At the ML-DFT-r2SCAN level, TiNiBaS3 (space group Cmcm) shows a stiffness coefficient c11 of 141 GPa.

At the ML-DFT-r2SCAN level, zinc diphosphide (space group C2/c) shows a stiffness coefficient c11 of 140 GPa.

According to ML-r2SCAN+rVV10, ordered K2Si1.5Sn0.5Se1.25S3.75 (space group R-3) has a stiffness coefficient c11 of 42 GPa.

At the ML-DFT-r2SCAN level, Cu4Mg3Ra2Tl2O12 (space group I4/mmm) shows a stiffness coefficient c11 of 233 GPa.

At the ML-DFT-r2SCAN level, Sr2Au4Ga3Pt (space group P-4m2) shows a stiffness coefficient c11 of 109 GPa.

At the ML-DFT-r2SCAN level, Ni4Ge2C3 (space group Imm2) shows a stiffness coefficient c11 of 276 GPa.

According to ML-DFT-r2SCAN, Sb6PtAg5 (space group Cmmm) has a stiffness coefficient c11 of 114 GPa.

At the ML-DFT-r2SCAN level, SnSr6O8 (space group Fm-3m) shows a stiffness coefficient c11 of 163 GPa.

At the ML-DFT-r2SCAN level, ReNi3Ti4 (space group I4/m) shows a stiffness coefficient c11 of 259 GPa.

At the ML-DFT-r2SCAN level, RhScSr2O5 (space group Imma) shows a stiffness coefficient c11 of 243 GPa.

At the ML-DFT-r2SCAN level, ZnGa4Y (space group Fm-3m) shows a stiffness coefficient c11 of 106 GPa.

According to ML-DFT-r2SCAN, SnCu6Fe12 (space group Im-3) has a stiffness coefficient c11 of 216 GPa.